ML estimates for possibly hypothetical materials

[ML-r²SCAN] IrZnGe (space group F-43m): shear modulus = 22.6 GPa
[ML-r2SCAN+rVV10 with HSE06 band edges] R-3m Ba2NF(10-14) on R-3 ZnPtF6(01-12): valence offset (film less substrate) = 2.79 eV